This document contains no calculations or measurements, only machine-learned estimates of what each named method would give. Some random noise has been added.

For the defect binding energy (pair and separate parts all uncharged, positive means bound) of Ba substituting for Ge next to N on a host lattice site in germanium, ML-HSE06 yields about 3.0 eV.
The neutral-state binding energy for germanium containing the Cd_Ge substitutional defect and the H_Ge substitutional defect as nearest neighbours, according to ML-HSE06, is 1.28 eV.
This section concerns one vanadium atom in an interstitial position immediately neighbouring Mo on a host lattice site in silicon (remark: all defects neutral), whose pairwise binding energy in ML-HSE06 is 2.5 eV.
For a system consisting of a single MgP2V defect in Si, the ML-HSE06 total binding energy (fully separated minus clustered, neutral charge states throughout) is 6.10 eV.
For a system consisting of the defect in Ge (Fd-3m) made by adding a single Ni interstitial to a cluster of four In substituted next to a vacancy, the ML-HSE06 interstitial trapping energy (energy before capture minus energy after, neutral charge states throughout) is 1.3 eV.
With the ML-HSE06 functional, the vacancy-dopant cluster binding energy (amount by which the neutral cluster lies below all its isolated neutral parts) for the Se2V complex in Ge works out to 4.4 eV.
Estimated binding energy (energy released when two neutral defects form a neutral pair) for N occupying one Ge site immediately neighbouring an interstitial O atom in SiGe (F-43m) (ML-HSE06): 2.13 eV.
With ML-HSE06, the sequential binding energy (energy with which the preformed neutral cluster holds one further neutral interstitial) for a vacancy with three Si on neighbouring lattice sites in Ge (Fd-3m) with one vanadium atom in an interstitial position attached is 3.7 eV.
Using ML-HSE06, we find that the neutral-pair binding energy for the Sn-on-Si substitution and a single Au interstitial side by side in SiGe, ordered as zinc blende (the real alloy is random) is about 0.72 eV.
The ML-HSE06 number for the incremental interstitial binding energy of an extra Ru atom between lattice sites trapped by a complex of one vacancy and two Bi on adjoining lattice sites in silicon (remark: all defects neutral) is 2.20 eV.
